Estimates, from a fitted model

Columns: ML-estimated energy gap [eV]; ML-estimated optical dielectric constant; ML-estimated shear modulus [GPa]
KTbSe$_{1.2}$S$_{2.8}$: 2.13, 5.7, 22
Al$_{2}$As$_{4}$Ca$_{3}$: 1.59, 8.5, 34
Cs$_{0.8}$Na$_{0.2}$Sb$_{3}$O$_{5}$ [P2$_{1}$/c]: 3.00, 4.00, 16
Al0.2I0.8: 3.52, 3.92, 4.2
O$_{10}$RbTe$_{4}$Y: 3.57, 3.99, 21
Zn$_{0.7}$Cd$_{2.3}$P$_{2}$: 0.83, 13.3, 26
AlMg$_{3}$N$_{3}$: 3.65, 4.16, 71
Cr$_{0.95}$Fe$_{0.05}$HO$_{2}$: 2.82, 4.52, 90
RbHg2NO4: 3.05, 3.42, 10
K$_{2}$Mo$_{5}$O$_{16}$ [C2/c]: 2.78, 4.35, 22
MoO$_{6}$SrTi: 3.08, 4.36, 43
Sm$_{1.72}$As$_{0.26}$S$_{2.95}$Te$_{0.05}$: 2.10, 7.3, 34
SrMn(OF)4·F2O: 2.28, 2.65, 12
LaY(SbO4)2: 4.02, 3.80, 54
Cl$_{3}$Fe$_{3}$K$_{2}$Sn$_{2}$: 1.03, 6.6, 17
As$_{4}$BaCd$_{3}$Ge: 0.72, 12.2, 25